Predictions of a model fitted to DFT (not calculations):

According to ML-r2SCAN, Cs2ZrInGaS6 (P4/n) has a r2SCAN band gap before spin-orbit correction of 2.3 eV.